These notes report only estimates from a machine-learned model of what the named methods would give, not calculations or measurements. Some random noise has been added.

At the estimated r2SCAN+rVV10 level, the relaxed work of separation (impurity left on the energetically preferred surface) for a layer of W (110) on a substrate of polar orthorhombic hafnia-type HfO<sub>2</sub> (210) with Cl at an areal density of 13.1 nm^-2 sandwiched between them (remark: this method failed a lab check: a work of adhesion's change between two substrates) is 0.83 J m-2.
At the estimated r2SCAN+rVV10 level, the separation energy per unit area (after relaxation, impurity kept on the side that minimizes the energy) for the Au (111)/O-ended PtCoO<sub>2</sub> (0001) junction incorporating an amount of O equivalent to 0.14 ML (remark: this method has passed no lab check, and failed one on pairs that react) is 0.7 J m-2.
Result for an interface holding C at a coverage of 1/2 ML between W (110) and LaScO<sub>3</sub> (100) (remark: this method failed a lab check: a work of adhesion's change between two substrates), estimated r2SCAN+rVV10 level, film-substrate work of separation (including relaxation, with the impurity remaining on the surface where it is more stable): about 1.82 J m-2.
Based on estimated r2SCAN+rVV10, the relaxed interfacial work of separation for an overlayer of Pb (001) on Mo<sub>2</sub>C (111) with B at a dose of 4.1e14 cm^-2 at the buried interface (remark: this method has passed no lab check, and failed one on pairs that react) is estimated at about 1.74 J m-2.
The entry for CuZn (110) on ZrN (001) with 9.5 atoms of C per square nanometre where the two meet (remark: this method has passed no lab check, and failed one on pairs that react) records the estimated r2SCAN+rVV10 work of adhesion (energy per area to part the interface into relaxed surfaces, leaving the impurity where the energy is lower) as about 1.6 J m-2.
The relaxed separation work for a layer of Co (0001) on a substrate of TiC (110) with F at a coverage of 0.60 ML sandwiched between them (remark: not checked against measurements), according to estimated DFT-r2SCAN, is 1.5 J m-2.
The estimated DFT-r2SCAN result for the relaxed work of separation (cost per unit area of detaching the film, with the impurity on the more favourable face) of RuAl (110) bonded to TiC (001) with H at a dose of 8.0e14 cm^-2 in between (remark: not checked against measurements) is 1.5 J m-2.
With estimated r2SCAN+rVV10, the relaxed separation energy per unit area for CuZn (110)/Ni<sub>2</sub>B (101) with 9.4e14 atoms/cm² of S between film and substrate (remark: this method has passed no lab check, and failed one on pairs that react) is 1.26 J m-2.
For the interface between Cr (110) and Y<sub>2</sub>O<sub>3</sub> (110) containing H impurities at 6.3e14 cm⁻² (remark: not checked against measurements), estimated DFT-r2SCAN gives the relaxed interfacial work of separation as 1.0 J m-2.
For the relaxed work of separation (cost per unit area of detaching the film, with the impurity on the more favourable face) for Ag (001) on Ti<sub>2</sub>N (101) with C at an areal density of 6.4 nm^-2 between them (remark: not checked against measurements), the estimated DFT-r2SCAN value is about 1.4 J m-2.
Estimated r2SCAN+rVV10 predicts the relaxed work of separation (impurity left on the energetically preferred surface) for Cu (111) bonded to α-cristobalite-type SiO<sub>2</sub> (101) with 8.6 atoms of F per square nanometre in between (remark: this method failed a lab check: a work of adhesion's change between two substrates) to be about 0.6 J m-2.
Estimated relaxed separation work (lower of the values for leaving the impurity on the film or on the substrate) for the Pt (111)/MgO (110) boundary decorated with 9.2 atoms of O per square nanometre (remark: not checked against measurements) (estimated DFT-r2SCAN): 1.4 J m-2.
When the Cu (111)/Zr-ended ZrB<sub>2</sub> (0001) interface after the addition of 1.2e15 N atoms per square centimetre (remark: not checked against measurements) is treated with estimated DFT-r2SCAN, the relaxed work of separation (impurity left on the energetically preferred surface) is 2.2 J m-2.
